However they are worded, all statements below give machine-learned estimates of the named method's results, not calculations or measurements. Some random noise has been added.

The value we adopt for the estimated r2SCAN minimum segregation energy (interface minus semiconductor interior, at the most favourable site) of the Zr interstitial where NiSi meets Ge (111) (remark: an idealized interface) is -2.64 eV.
Estimated r2SCAN predicts the best-site segregation energy (interface minus semiconductor interior) for an interstitial S atom at the interface of Er5Si3 on SiGe (001) (remark: an idealized interface) to be -6.48 eV.
Method: estimated r2SCAN; property: bulk-to-interface transfer energy (dopant energy at the best interface site minus that in the semiconductor); structure: one B atom in place of a host Si atom at the buried interface of HfRu-covered Si (110) (remark: an idealized interface); value: -0.7 eV.
Going by estimated r2SCAN, the solute segregation energy (energy with the dopant at its preferred interface site less that with it in the semiconductor) for Be at a site normally held by Si where LaSi meets SiGe (001) (remark: an idealized interface) should be -0.7 eV.
The estimated r2SCAN prediction for the segregation energy (energy change on moving the dopant from inside the semiconductor to its most stable interface site) of substitutional N on the Si site at the Si (110) face beneath a layer of ZrH (remark: an idealized interface) is -3.5 eV.
Checked the estimated r2SCAN+rVV10 relaxed separation work for Na2O (111) coated with Ir (001), with 5.8e14 Al atoms per square centimetre at the boundary (remark: this method failed a lab check: a work of adhesion's change between two substrates) and got about 2.60 J m⁻².
Estimated HSE06 puts the Eb (neutral defects, positive if bound) for a Wᵢ-F_{As} pair in zinc-blende AlAs (F4̄3m) at about 1.58 eV.
Our estimated r2SCAN estimate of the solute segregation energy (energy with the dopant at its preferred interface site less that with it in the semiconductor) for a single F interstitial at an interface site in the HfGe/Ge (110) stack (remark: an idealized interface) is -1.3 eV.
Question: For a defect pair of Sb substituting for N and a vanadium interstitial in gallium(III) nitride, what is the E_bind for neutral defects (positive means attraction) in estimated HSE06? Answer: 1.1 eV.
The entry for the complex formed when interstitial vanadium joins a vacant site bordered by four Sn in substitutional positions in elemental silicon-I records the estimated HSE06 attachment energy (one extra neutral interstitial joining a neutral cluster, positive if bound) as 2.01 eV.
Applied to interstitial Li located at the Si (111)/Sn (white tin) boundary (remark: an idealized interface), estimated r2SCAN gives the interfacial segregation energy as -0.36 eV.
